Estimates from a network trained on simulations for materials that may not exist (not simulated directly).

Crystal & Symmetry & Method & Remark & Estimated energy band gap [eV] \\
\hline
GdLa$_{15}$S$_{24}$ & C2 & ML-HSE06 & - & 2.85 \\
Ta$_{2}$SnSb$_{4}$Rh$_{2}$O$_{18}$ & P4$_{2}$/mnm & ML-HSE06 & - & 1.42 \\
Gd2Cr3Se12 & P-1 & ML-HSE06 & - & 0.63 \\
Pd$_{2}$In$_{9}$Cr$_{2}$N$_{4}$ & R$\bar{3}$ & ML-HSE06 & - & 0.00 \\
InPbS & R$\bar{3}$m & ML-HSE06 with spin-orbit coupling & - & 0.00 \\
orthorhombic NiAlBO₄ & Pnma & ML-HSE06 & - & 5.62 \\
Y$_{2}$Te$_{2}$S & C2/c & ML-HSE06 & - & 1.49 \\
C$_{24}$H$_{32}$Br$_{2}$N$_{4}$O$_{6}$ & P$\bar{1}$ & ML-HSE06 & - & 3.78 \\
lanthanum sulfobromide & P2$_{1}$/c & ML-HSE06 & - & 3.79 \\
RuTe$_{7}$Mo$_{4}$O$_{28}$ & P1 & ML-HSE06 & - & 2.17 \\
Ta$_{8}$Ba$_{7}$O$_{24}$ & P$\bar{3}$m1 & ML-HSE06 & - & 0.00 \\
Sc$_{2}$Ge$_{2}$NF$_{13}$ & P$\bar{1}$ & ML-HSE06 & - & 3.68 \\
IrSrRbH$_{6}$ & P3m1 & ML-HSE06 & - & 4.57 \\
Sr$_{6}$Sb$_{2}$O$_{11}$ & P1 & ML-HSE06 & - & 4.53 \\
Ba2DyNbO6 & Fm-3m & ML-HSEsol & 4f levels left out & 4.49 \\
Cu$_{7}$CdB$_{6}$P$_{25}$ & Pm & ML-GW (G0W0@r2SCAN) & - & 1.11 \\